| Formula | Symmetry | Theory | Remark | Result |
|---|---|---|---|---|
| Fe (100) contact to single-layer BiOI | - | ML-r2SCAN+rVV10 | - | unrelaxed work of separation 0.74 J/m² |
| LiMgAs | I-4m2, No. 119 | ML-r2SCAN | without LO-TO splitting | top optical phonon 365 cm⁻¹ |
| ZnS (110) contacted by ZrIr2 | - | ML-r2SCAN | - | interface energy 0.69 J/m² |
| hexagonal YGa2 (10-11)/cubic Si (110) | - | ML-r2SCAN+rVV10 | this method failed a lab check | work of separation 2.19 J/m² |
| CaSr2O6 | P-31m, No. 162 | ML-PBEsol+U | - | static permittivity 12.4 |
| La9Ta3Mn3Ni | P4/mbm, No. 127 | ML-revTPSS | - | estimated band gap 0.00 eV |
| BTa2O6 | P4/mnc | ML-r2SCAN+U | - | bulk modulus 250 GPa |
| Ti2RuSi2 (001) | P4/mbm, No. 127 | ML-r2SCAN | - | adsorption energy of F by r2SCAN -2.30 eV |